Output of a DFT surrogate for possibly hypothetical materials (not first-principles results)

1. Pt₂MnAl in I4/mmm, tetragonal: ML-r2SCAN smallest principal plasma frequency 4.06 eV
2. Sc₄SnGa₂P in P6̄m2, hexagonal: ML-r2SCAN smallest principal plasma frequency 1.85 eV
3. Ga2TiAu in Ama2: ML-r2SCAN smallest principal plasma frequency 2.90 eV
4. AlAu₄ in Fmmm, orthorhombic: ML-r2SCAN smallest principal plasma frequency 6.68 eV
5. La₁₄In₄Ga₄Cu in Cmmm, orthorhombic: ML-r2SCAN smallest principal plasma frequency 1.25 eV
6. MgPd₄Ag in Cmmm, orthorhombic: ML-r2SCAN smallest principal plasma frequency 4.85 eV
7. Sc₃Co₇B₂ in R3̄m, rhombohedral: ML-r2SCAN smallest principal plasma frequency 1.42 eV
8. Mg2NiRuZn in P3m1: ML-r2SCAN smallest principal plasma frequency 3.41 eV